Estimates, from a fitted model

ML-estimated total thermal conductivity [W/(m K)]:
Ca5Ta2O10 (space group Cmc21) is 2.83
Zn0.7Mg0.3Se is 4.23
La2Pt2O7 (space group Fd-3m) is 5.3
O0.9Ti0.1CoSb is 3.35
Zr3La2Cr2Se3O9 is 2.63
La3Fe5SiO14 is 3.25
Cd0.72Hg0.28Te is 1.25
Si3Bi4Se12 (space group I-43d) is 0.72
CsLi9TlP3O13 is 1.47
Zr0.9Y0.1O1.926 is 2.93
Pb2PtCl8 is 0.56
BeAl1.99Cr0.01O4 is 31.2
Dy2Zr2O7 is 1.94
LiY0.52Lu0.48F4 (space group I41/a) is 4.29
CsDySe2 is 1.60
LiBa2GaS3.6Se0.4 is 1.25
Cd3ClMnS6 (space group C2/c) is 1.01
Zr0.82La0.18O1.926 is 2.29
GdSnAsSe4S is 0.71
Cd0.4Mn0.6Te is 1.63
SrMg(GeO3)2 is 3.83
Nd4TiBr2O7 is 1.57
MgScCl3O9 is 2.21
Na2NiAs2H2O6 is 1.51